Predictions of a model fitted to DFT.

* BaAuGaSe3 (space group C2/m), neutral Se vacancy, Se-rich: ML-r2SCAN+rVV10 E_form 1.76 eV
* NaSi (space group C2/c), Al on Si's site: ML-HSE06 (remark: further charges may be stable) ε(0/1−) − Ev 0.68 eV
* Nb2InC (space group P63/mmc): ML-r2SCAN ρ(300 K) 21.3 μΩ-cm
* arsenic in platinum at 800 K: ML-r2SCAN GB segregation free energy -0.67 eV
* Zr31TiN32 (space group Pm-3m, cubic), neutral missing N atom, N-rich: ML-r2SCAN E_form 1.92 eV
* amorphous Ti0.9Hf0.1O1.22N0.52 on GaN: ML-r2SCAN with hybrid band edges (remark: a learned potential made the glass; this method failed a lab check) conduction-band offset ΔEc (insulator relative to the semiconductor) 0.11 eV
* amorphous Dy2Sr2O5 on GaN: ML-r2SCAN with hybrid band edges (remark: a learned potential made the glass; this method failed a lab check; 4f levels left out) conduction-band offset ΔEc (insulator relative to the semiconductor) 1.29 eV
* tetragonal Na2HgO2(001) with a rhombohedral CaCN2(11-20) overlayer: ML-r2SCAN+rVV10 with HSE06 band edges VBO (film relative to the substrate) 0.79 eV
* Pd8GaSn2 (space group C2/m, monoclinic): ML-r2SCAN Drude plasma frequency 5.18 eV
* amorphous SiO2/HfO2 gate stack with 50% Eu–50% Hg oxide dipole layer: ML-r2SCAN (remark: a learned potential made the glass; this method failed a lab check; the HfO2 is largely crystalline) shift in threshold voltage -0.712 V
* In0.4375Al0.5625As/In0.375Al0.625As0.25P0.75 on InP(001): ML-HSE06 + SOC (remark: this method failed a lab check) VBO (first layer relative to the second layer) 0.16 eV
* Fe2PN3 (space group Cmc21, orthorhombic), C substitutional on N: ML-r2SCAN with HSE06 band edges (remark: further charges may be stable) ε(0/1−) − Ev 1.04 eV